Machine-learning estimates, not calculations

{"formula": "baddeleyite-type HfO2", "case": "N substituting for O paired with Sc on the Hf site", "xc": "ML-estimated HSE06", "energy released by the reaction N_O(+4) + Sc_Hf(0) → N_O–Sc_Hf(+4) [eV]": 1.66}